Estimates for ideal, clean interfaces

YCu₅ (10-10)/PaAs₂ (001) was studied in estimated r²SCAN+rVV10, where its work of separation equals 2 J/m².
Within estimated r²SCAN+rVV10, NaScO₂ (10-14)/YPtSb (100) is found to have a work of separation of 0.7 J/m².
Nb₆C₅ (021)/Nb₅B₆ (010) was studied in estimated r²SCAN+rVV10, where its work of separation equals 3.8 J/m².
Within estimated r²SCAN+rVV10, ZnTe (100)/CsF (100) is found to have a work of separation of 0.5 J/m².
Within estimated r²SCAN+rVV10, Mo (110)/CrB-type YSi (111) (remark: this method has passed no lab check, and failed one on pairs that react) is found to have a work of separation of 3.3 J/m².
Pbam PbZrO3(001) on Fm-3m KH(100) was studied in estimated r²SCAN+rVV10, where its work of separation equals 1.5 J/m².
Pd₇Se₄ (010)/AgTcO₄ (112) was studied in estimated r²SCAN+rVV10 (remark: this method failed a lab check: work of separation), where its work of separation equals 0.8 J/m².
CuGaO₂ (01-12)/ThOTe (001) was studied in estimated r²SCAN+rVV10, where its work of separation equals 0.4 J/m².
Ti₂O (0001)/SiO₂ (100) [I-42d] was studied in estimated r²SCAN+rVV10 (remark: this method failed a lab check: work of separation), where its work of separation equals 3.5 J/m².
Within estimated r²SCAN+rVV10, Cu₃Sn (001)/Cr₃C₂ (001) is found to have a work of separation of 3 J/m².
Within estimated r²SCAN+rVV10, Al (111)/AlPO₄ (10-10) (remark: this method failed a lab check: work of separation) is found to have a work of separation of 0.6 J/m².
Within estimated r²SCAN+rVV10, Fm-3m Ag(100) on I4/mmm Ba3In2O6(001) (remark: this method failed a lab check: work of separation) is found to have a work of separation of 0.8 J/m².